These calculated values have been blurred a little, so none is exact

| Compound | Symmetry | System | Functional | Remark | Result |
|---|---|---|---|---|---|
| wurtzite GaN | - | single Al atom replacing Ga directly beside a single Li atom replacing Ga | approximate HSE06 | - | transition level above valence band (-1/-2) 0.39 eV |
| rhombohedral LaAlO3 | - | Ca_La-Si_Al complex | approximate HSE06 | - | thermodynamic +1/0 level above the valence band 0.08 eV |
| silicon | - | Au_Si-Ga_Si pair | approximate HSE06 | - | position of the 0/-1 level above the VBM 0.25 eV |
| α-quartz SiO2 | - | Zr substituting for Si as a nearest neighbour of an extra O atom between lattice sites | approximate HSE06 | - | ε(-1/-2) referenced to the valence band edge 4.38 eV |
| wurtzite ZnO | - | In substituting for Zn beside F on the O site | approximate HSE06 | - | +2/0 charge-state transition energy above the VBM 1.92 eV |
| alpha-Al2O3 | R-3c | substitutional Mg on the Al site with C on the O sublattice as its nearest neighbour | approximate HSE06 | C_O–Mg_Al(-3) has rearranged away from the named sites | ε(-2/-3) − E_V 5.24 eV |
| monoclinic HfO2 | - | C_O-N_O pair | approximate HSE06 | C_O–N_O(+7) may not be converged; the host may rearrange around C_O–N_O(+5); a level of C_O–N_O may be missing | thermodynamic charge transition level (+7/+5) from the valence band -0.1 eV |
| monoclinic ZrO2 | P21/c | single Zr vacancy paired with Ti substituting for Zr at nearest-neighbour distance | approximate HSE06 | the host may rearrange around Ti_Zr–v_Zr(0); the host may rearrange around Ti_Zr–v_Zr(-2); Ti_Zr–v_Zr can rearrange into a lower defect | transition level above valence band (0/-2) 2.09 eV |